BaCa2CdSe4 [P21/c] by ML-r²SCAN -> estimated band gap E_g 2.4 eV
Fr2TiSnW2O8(AsO4)2 [P1] by ML-r²SCAN -> estimated band gap E_g 3.4 eV
Sr2MgAuAs2 [P-6m2] by ML-r2SCAN+rVV10 -> estimated band gap E_g 0.0 eV
Sc3Sn [P63/mmc] by ML-r²SCAN -> estimated band gap E_g 0.0 eV